Estimates for ideal, clean interfaces

{"compound": "CuS₂(100) grown on RuS₂(100)", "method": "ML-predicted r2SCAN+rVV10", "remark": "this method failed a lab check: work of separation", "work of interfacial separation [J m⁻²]": 1.27}
{"compound": "I4/mcm W5Si3(110) on P6/mmm LaZn5(11-21)", "method": "ML-predicted r2SCAN+rVV10", "work of interfacial separation [J m⁻²]": 3.11}
{"compound": "TaB₂(0001) grown on YbHg(110)", "method": "ML-predicted r2SCAN+rVV10", "work of interfacial separation [J m⁻²]": 3.03}
{"compound": "P-6m2 NbN(10-11) on Im-3m W(100)", "method": "ML-predicted r2SCAN+rVV10", "work of interfacial separation [J m⁻²]": 4.27}
{"compound": "LaPd₃(111) grown on HfB₁₂(111)", "method": "ML-predicted r2SCAN+rVV10", "work of interfacial separation [J m⁻²]": 3.38}
{"compound": "Zr₅Te₄(110) grown on GdGaO₃(001)", "method": "ML-predicted r2SCAN+rVV10", "remark": "this method failed a lab check: work of separation", "work of interfacial separation [J m⁻²]": 1.24}
{"compound": "Sn(110) grown on GeSb₂Te₄(0001)", "method": "ML-predicted r2SCAN+rVV10", "remark": "this method failed a lab check: work of separation", "work of interfacial separation [J m⁻²]": 0.42}
{"compound": "Fe₃Al(111) grown on Zr₅Al₃C(0001)", "method": "ML-predicted r2SCAN+rVV10", "work of interfacial separation [J m⁻²]": 3.53}
{"compound": "Pm-3m LaPb3(110) on P-3m1 MgCl2(0001)", "method": "ML-predicted r2SCAN+rVV10", "remark": "this method failed a lab check: work of separation", "work of interfacial separation [J m⁻²]": 0.23}
{"compound": "LaH₂(111) grown on Fe₂O₃(0001)", "method": "ML-predicted r2SCAN+rVV10", "remark": "this method failed a lab check: work of separation", "work of interfacial separation [J m⁻²]": 2.27}
{"compound": "Ima2 Sr2In2O5(100) on C2/m Al2O3(100)", "method": "ML-predicted r2SCAN+rVV10", "work of interfacial separation [J m⁻²]": 1.11}
{"compound": "K₂Se(110) grown on trigonal Si₃N₄(10-10)", "method": "ML-predicted r2SCAN+rVV10", "work of interfacial separation [J m⁻²]": 1.95}
{"compound": "Pm-3m YPt3(100) on P6/mmm YCo5(0001)", "method": "ML-predicted r2SCAN+rVV10", "work of interfacial separation [J m⁻²]": 4.13}
{"compound": "ZrRu(110) grown on HfRu(100)", "method": "ML-predicted r2SCAN+rVV10", "work of interfacial separation [J m⁻²]": 4.69}
{"compound": "Ni₃P(110) grown on As₂Se₃(010)", "method": "ML-predicted r2SCAN+rVV10", "remark": "this method failed a lab check: work of separation", "work of interfacial separation [J m⁻²]": 0.97}
{"compound": "Ti₃B₄(001) grown on Cr₅B₃(101)", "method": "ML-predicted r2SCAN+rVV10", "work of interfacial separation [J m⁻²]": 4.65}